1. PbRe2O8 (space group P31m, #157), oxygen self-interstitial: ML-HSE06 (remark: further charges may be stable) (0/−) thermodynamic transition level above the valence band edge 2.57 eV
2. HfTa5Cr2Pb3 (space group P4/mmm, #123): ML-r2SCAN+rVV10 shear modulus μ 34.2 GPa
3. film of Ru (0001) on YTaO4 (010): ML-r2SCAN+rVV10 with HSE06 band edges E_c − E_F at the interface 1.28 eV
4. HgCdSi2As3P (space group P1, #1): ML-r2SCANh static k value 14.4
5. Y2Fe3Si6 (01-11) (space group P-3m1, #164): ML-RPBE E_ads(O) from RPBE -1.34 eV
6. FeCu4Ag3PtPb3 (space group P-4m2, #115): ML-r2SCAN shear modulus μ 22.0 GPa
7. amorphous Si53Al32Ti10Zr5 oxide: ML-r2SCAN (remark: a learned potential made the glass) dielectric constant κ (static) 6.20
8. Ti2MnAlO7 (space group Pbca, #61): ML-r2SCAN+U ΔH_f -3.04 eV per atom
9. cubic NdMg2 (100) deposited on cubic NiAl (110): ML-r2SCAN+rVV10 (remark: this method failed a lab check) ideal work of separation (W_sep) 2.34 J m-2
10. bilayer of HfSiS: ML-r2SCAN+rVV10 (remark: this method failed a lab check) work of adhesion (W_ad) 0.438 J m-2
11. Fe4MoRh3O13 (space group Imm2, #44): ML-r2SCAN+U m_h* 4.8 m0
12. V2WO8 (space group Cm, #8), interstitial hydrogen atom: ML-DD-RSH-CAM (remark: further charges may be stable) (+/0) thermodynamic transition level above the valence band edge 2.44 eV
13. CsZnAsTe3 (space group P21/m), (20-1) surface: ML-r2SCAN+rVV10 E_vac − E_VBM 3.87 eV
14. a-SiO2/a-HfO2 interface with Nd–Dy oxide interlayer (cation ratio 75:25): ML-r2SCAN (remark: a learned potential made the glass; this method failed a lab check; the HfO2 is largely crystalline) threshold-voltage change (ΔV_TH) -0.538 V
15. Sr3N2 (201) (space group C2/m, #12): ML-r2SCAN+D4 γ_surf 0.61 J m-2
16. Mg15ZnSn16As32 (space group I-4, #82): ML-r2SCANh ΔH_f -0.42 eV per atom